Predictions of a model fitted to DFT for real and hypothetical materials (not first-principles results):

| Crystal | Method | Remark | Unrelaxed work of separation [J m⁻²] |
|---|---|---|---|
| LaTi electrode on a-Al2O3, with 7 O/nm² at the interface | ML-r²SCAN | a learned potential made the glass | 2.63 |